Estimates for ideal, clean interfaces

YGa2(10-11) on top of Pt2Si(101); ML-estimated r2SCAN+rVV10; separation work 2.57 J m-2
InGaSb2(100) [zincblende (110)] on top of ZrSiO4(100); ML-estimated r2SCAN+rVV10; separation work 0.42 J m-2
TaO2(100) on top of monoclinic HfZrO4(10-2) [ferroelectric hafnia (210)]; ML-estimated r2SCAN+rVV10 (remark: this method failed a lab check: work of separation); separation work 2.13 J m-2
Pm-3m SrHg(111) on P63/mmc GaS(0001); ML-estimated r2SCAN+rVV10 (remark: this method failed a lab check: work of separation); separation work 0.72 J m-2
IrGe(011) on top of YPt2(100); ML-estimated r2SCAN+rVV10; separation work 3.29 J m-2
Al(110) on top of SrNb2O6(010); ML-estimated r2SCAN+rVV10 (remark: this method failed a lab check: work of separation); separation work 1.36 J m-2
Al(100) on top of In4Se3(010); ML-estimated r2SCAN+rVV10 (remark: this method failed a lab check: work of separation); separation work 0.5 J m-2
WTe2(001) on top of Ag(100); ML-estimated r2SCAN+rVV10; separation work 0.85 J m-2
CoSi(100) on top of SiC(100) [F-43m]; ML-estimated r2SCAN+rVV10 (remark: this method failed a lab check: work of separation); separation work 4.94 J m-2
TaGe2(10-10) on top of InP(110); ML-estimated r2SCAN+rVV10 (remark: this method failed a lab check: work of separation); separation work 1.61 J m-2
TiSi2(111) [Fddd] on top of Ir2Si(100); ML-estimated r2SCAN+rVV10; separation work 4.5 J m-2
Ta2C(10-10) on top of LiC(101); ML-estimated r2SCAN+rVV10 (remark: this method failed a lab check: work of separation); separation work 2.31 J m-2
WC(10-11) on top of hexagonal Co(0001); ML-estimated r2SCAN+rVV10; separation work 4.61 J m-2
P42/mnm RuO2(110) on Im-3m Fe(110); ML-estimated r2SCAN+rVV10; separation work 3.29 J m-2
K2SiF6(111) on top of Nb2O5(100); ML-estimated r2SCAN+rVV10; separation work 0.33 J m-2
VIr3(100) on top of CoSi(100); ML-estimated r2SCAN+rVV10; separation work 5.01 J m-2
CaWO4(001) on top of Ag2ZnSnS4(001); ML-estimated r2SCAN+rVV10; separation work 0.55 J m-2
Cu2SnTe3(101) on top of MnPt(110); ML-estimated r2SCAN+rVV10; separation work 1.83 J m-2
AuSn4(110) on top of Mo2N(001); ML-estimated r2SCAN+rVV10; separation work 2.14 J m-2
Fm-3m Co2FeAl(111) on C2/m BaBiO3(001); ML-estimated r2SCAN+rVV10 (remark: this method failed a lab check: work of separation); separation work 2.17 J m-2
monoclinic MoO2(010) on top of Nb5Si3(101); ML-estimated r2SCAN+rVV10; separation work 2.54 J m-2
Mo3Al2C(110) on top of RuB2(110); ML-estimated r2SCAN+rVV10; separation work 4.12 J m-2
ScSe(100) on top of HfIr3(100); ML-estimated r2SCAN+rVV10; separation work 3.42 J m-2
Cmcm CaSO4(010) on Fm-3m Rb2TeCl6(100); ML-estimated r2SCAN+rVV10; separation work 0.35 J m-2